Predictions of a model fitted to DFT.

ML-HSE06+SOC run on InₓGa₁₋ₓAs (x = 0.375)–InₓGa₁₋ₓAs (x = 0.875) heterointerface, (001) orientation, at the in-plane lattice constant of Al₀.₁₈₇₅Ga₀.₈₁₂₅Sb (remark: this method failed a lab check) finished: electron barrier from In₀.₃₇₅Ga₀.₆₂₅As into In₀.₈₇₅Ga₀.₁₂₅As = -0.06 eV
ML-r2SCAN with HSE06's shift run on amorphous Si-B-Zr-O-N (cation ratio Si:B:Zr = 73:15:12, N/(N+O) = 0.16) (remark: a learned potential made the glass; this method failed a lab check) finished: predicted optical gap E_opt from Tauc extrapolation = 4.90 eV
ML-r2SCAN meta-GGA run on RhAu₇Cu₄ (P3̄m1, #164) finished: plasma frequency ωp = 6.39 eV
ML-HSE06+SOC run on Al₀.₄₃₇₅Ga₀.₅₆₂₅As₀.₅Sb₀.₅–InAs₁₋ₓPₓ (x = 0.9375) heterointerface, (001) orientation, at the in-plane lattice constant of InP (remark: this method failed a lab check) finished: electron barrier from Al₀.₄₃₇₅Ga₀.₅₆₂₅As₀.₅Sb₀.₅ into InAs₀.₀₆₂₅P₀.₉₃₇₅ = -0.63 eV
ML-r2SCAN+rVV10 with HSE06 band edges run on F-43m BN(100) on I-42d CuInS2(110) finished: hole barrier from BN into CuInS₂ = -1.13 eV
ML-r2SCAN meta-GGA run on (111) RuPd₃Te₈ surface (C2/m, #12) finished: energy of hydrogen adsorption with the regularized-restored SCAN (r²SCAN) functional = 0.00 eV
ML-r2SCAN+rVV10 with HSE06 band edges run on I4/mmm Y2BiO2(001) on Pn-3m Cu2O(110) (remark: this method failed a lab check) finished: electron injection barrier = 0.47 eV
ML-HSE06 hybrid DFT run on W₃Se₂(AsSe₄) (Cmc2₁, #36) finished: predicted E_gap = 0.53 eV
ML-r2SCAN meta-GGA run on amorphous Ge17Ga12Sb19Te52 (remark: a learned potential made the glass) finished: static relative permittivity = 30.5
ML-r2SCAN meta-GGA run on Si4Te3Se3 (Cm) finished: αV/3 at room temperature = 16.3 ×10⁻⁶ K⁻¹
ML-r2SCAN meta-GGA run on SrMo₂Ge₂C (P4/mmm, #123) finished: bulk resistivity at room temperature = 53 μΩ·cm
an ML model of a dielectric-dependent hybrid+SOC run on La0.5Bi0.5Al0.75Sc0.25O3/LaAlO3 on LaScO3(001) (remark: this method failed a lab check) finished: hole barrier from La₀.₅Bi₀.₅Al₀.₇₅Sc₀.₂₅O₃ into LaAlO₃ = 0.13 eV
ML-r2SCAN meta-GGA run on Ba₃BiAu (C2/m, #12) finished: plasma frequency ωp = 1.45 eV
ML-r2SCAN meta-GGA run on magnesium arsenate (Mg₃(AsO₄)₂) (C2/c, #15), at 300 K finished: isotopically pure lattice thermal conductivity = 6.5 W/mK
an ML model of an optimally tuned hybrid with spin-orbit coupling run on Ba₂Zr₃Nb₄O₁₈ (P2₁/c, #14) finished: predicted E_gap = 5.43 eV
ML-r2SCAN+D3 run on non-crystalline As₂₄Se₃₆S₄₀ (remark: a learned potential made the glass) finished: predicted energy gap excluding band tails = 1.86 eV
ML-RPBE run on (102) SrAg₃Au surface (I4mm, #107) finished: adsorption energy of atomic oxygen at the GGA-RPBE level = 0.31 eV
ML-r2SCAN+rVV10 run on non-crystalline (HfO₂)₀.₇₁₈(Al₂O₃)₀.₁₈₆(Ta₂O₅)₀.₀₉₆ (remark: a learned potential made the glass) finished: mass density = 7.87 g/cc
ML-HSE06 hybrid DFT run on In₃GaFe₄O₁₄ (P1̄, #2) finished: electronic part of the relative permittivity (εel) = 6.81
ML-r2SCAN meta-GGA run on CaRh₂GeP (P2/m, #10) finished: ΔEf = -0.94 eV/atom
ML-r2SCAN meta-GGA run on crystalline VTi on amorphous HfO2 with 4.5 O/nm² between them (remark: a learned potential made the glass) finished: unrelaxed interfacial separation energy per unit area = 3.77 J m⁻²
ML-r2SCAN meta-GGA run on Pd₃Sn–InGaP₂(110) interface finished: interface energy = 0.40 J m⁻²
ML-r2SCAN+rVV10 run on Nb11Ru10Au4In4Sn11 (Amm2) finished: ΔEf = -0.29 eV/atom
ML-r2SCAN meta-GGA run on CaAgBi₆PO₁₃ (Pnma, #62), at 300 K finished: isotopically pure lattice thermal conductivity = 0.85 W/mK